Estimates from a network trained on simulations for real and hypothetical materials (not first-principles results)

[ML-r²SCAN+U and HSE06] MgMnGe2O6 (C2/c): electronic permittivity = 3.28